{"compound": "BaRh6Sn", "space_group": "Amm2", "method": "ML-r²SCAN", "optical reflectivity R at 550 nm [%]": 62.2}
{"compound": "Sr2MgAl", "space_group": "Fm-3m", "method": "ML-r²SCAN", "optical reflectivity R at 550 nm [%]": 63.8}
{"compound": "VNiPt2", "space_group": "Pmmm", "method": "ML-r²SCAN", "optical reflectivity R at 550 nm [%]": 66.9}
{"compound": "Hf7MoRh3Sc3Sn3", "space_group": "#166", "method": "ML-r²SCAN", "optical reflectivity R at 550 nm [%]": 50.9}